Rough figures, taken from calculations and perturbed at random

Crystal  Symmetry  Case  Method  Remark  Result
monoclinic HfO2  -  complex of a Ti_Hf substitution and a fluorine atom at an interstitial site  approximate HSE06  Ti_Hf–F_i can rearrange into a lower defect  -1/-2 thermodynamic level (from VBM) 3.99 eV
bixbyite In2O3  -  F atom occupying an O site next to Mo at an In site  approximate HSE06  -  location of ε(+3/+2) above the valence band edge 2.37 eV
β-Ga2O3  -  C_O-C_O pair  approximate HSE06  -  +1/-1 ionization level above the VBM 2.54 eV
rock-salt MgO  -  complex of F substituting for O and a missing O atom  approximate HSE06  at or just beyond a band edge in HSE06  ε(+1/0) referenced to the valence band edge 6.35 eV
wurtzite GaN  -  complex of a C_Ga substitution and a manganese atom occupying a gallium site  approximate HSE06  -  transition level for +1/0 relative to the VBM 0.92 eV
wurtzite ZnO  P63mc  vacant oxygen site  approximate HSE06  -  ε(+2/0) referenced to the valence band edge 1.59 eV
hexagonal La2O3  -  zirconium substituting for lanthanum  approximate HSE06  -  +1/-1 ionization level above the VBM 4.82 eV
4H-SiC  -  S substituting for C beside As in place of one Si atom  approximate HSE06  -  +3/+2 charge-state transition energy above the VBM 1.1 eV
hafnon (HfSiO4)  -  silicon vacancy beside a missing oxygen atom  approximate HSE06  v_O–v_Si can rearrange into a lower defect  -2/-3 thermodynamic level (from VBM) 6.17 eV
wurtzite AlN  -  Li atom occupying an Al site beside B substituting for Al  approximate HSE06  the host may rearrange around B_Al–Li_Al(+1)  +1/0 level relative to the VBM 0.55 eV
cubic diamond (C)  -  C vacancy  approximate HSE06  -  transition level above valence band (0/-1) 1.89 eV
α-Al2O3  -  C_O substitution  approximate HSE06  C_O(+6) may not be converged; C_O(+4) may not be converged  energy of the +6/+4 transition above the valence band top 1.12 eV
diamond cubic Si  Fd-3m  B substituting for Si adjacent to the Cr interstitial  approximate HSE06  -  ε(+1/0) above the valence band maximum 0.13 eV
zinc-blende InP  -  N_P-H_i complex  approximate HSE06  at or just beyond a band edge in HSE06  0/-1 level relative to the VBM 1.39 eV
rhombohedral LaAlO3  -  H_i interstitial beside substitutional Sr on the La sublattice  approximate HSE06  -  (+1/0) level measured from the valence band maximum 0.19 eV
m-ZrO2  -  complex of Ge at a Zr site and a vacant O site  approximate HSE06  -  transition level above valence band (0/-1) 4.05 eV